Re2ThY3B5 [Cmme], neutral Th monovacancy, thorium-rich environment
functional: ML-DFT (r2SCAN)
formation energy: 3.75 eV